Machine-learning estimates, not calculations

## Mo₅Ge₃(100) (I4/mcm) deposited on Fe(100) (Im3̄m)
ML-predicted r2SCAN+rVV10 results
work per unit area to separate the interface into two free surfaces: 3.42 J m-2

## Au(111) (Fm3̄m) deposited on Ti₄O₅(101) (I4/m)
ML-predicted r2SCAN+rVV10 results
work per unit area to separate the interface into two free surfaces: 3.1 J m-2

## ZnSb₂O₆(100) (P4₂/mnm) deposited on Ba₂MgWO₆(100) (Fm3̄m)
ML-predicted r2SCAN+rVV10 results
work per unit area to separate the interface into two free surfaces: 0.89 J m-2

## P63mc BeO(11-20) on I-42d SiO2(101)
ML-predicted r2SCAN+rVV10 results
work per unit area to separate the interface into two free surfaces: 1.6 J m-2

## Ag(100) (Fm3̄m) deposited on GaP(100) (F4̄3m)
ML-predicted r2SCAN+rVV10 results
remark: this method failed a lab check: work of separation
work per unit area to separate the interface into two free surfaces: 1.31 J m-2

## HfGe₂(010) (Cmcm) deposited on GaN(101̄0) (P6₃mc)
ML-predicted r2SCAN+rVV10 results
remark: this method failed a lab check: work of separation
work per unit area to separate the interface into two free surfaces: 2.11 J m-2

## SrNbO₃(010) (Pnma) deposited on ZrSi(010) (Cmcm)
ML-predicted r2SCAN+rVV10 results
work per unit area to separate the interface into two free surfaces: 1.81 J m-2

## Fm-3m KF(100) on C2/c SrSiO3(11-1)
ML-predicted r2SCAN+rVV10 results
work per unit area to separate the interface into two free surfaces: 0.46 J m-2

## YB₄(001) (P4/mbm) deposited on Nb₄N₅(001) (I4/m)
ML-predicted r2SCAN+rVV10 results
work per unit area to separate the interface into two free surfaces: 2.76 J m-2

## ZrSe₃(101) (P2₁/m) deposited on AlNbO₄(001) (C2/m)
ML-predicted r2SCAN+rVV10 results
work per unit area to separate the interface into two free surfaces: 0.31 J m-2

## TiC(100) (Fm3̄m) deposited on InGaP₂(001) (P4̄m2) [zincblende (100)]
ML-predicted r2SCAN+rVV10 results
remark: this method failed a lab check: work of separation
work per unit area to separate the interface into two free surfaces: 1.23 J m-2

## Pd₂₀Te₇(011̄2) (R3̄) deposited on Be(101̄1) (P6₃/mmc)
ML-predicted r2SCAN+rVV10 results
work per unit area to separate the interface into two free surfaces: 2.87 J m-2

## Fe₂B(211) (I4/mcm) deposited on TaB₂(101̄2) (P6/mmm)
ML-predicted r2SCAN+rVV10 results
work per unit area to separate the interface into two free surfaces: 3.94 J m-2

## NiMnSb(111) (F4̄3m) deposited on Pd₂Ge(101̄0) (P6̄2m)
ML-predicted r2SCAN+rVV10 results
work per unit area to separate the interface into two free surfaces: 3.31 J m-2

## SmRh(100) (Pm3̄m) deposited on Pd₃Sn(100) (Pm3̄m)
ML-predicted r2SCAN+rVV10 results
work per unit area to separate the interface into two free surfaces: 3.85 J m-2

## rock salt-structured TaC(110)/W(110) interface
ML-predicted r2SCAN+rVV10 results
remark: this method has passed no lab check, and failed one on pairs that react
reversible work per unit area to separate the interface into two free surfaces: 5.45 J m-2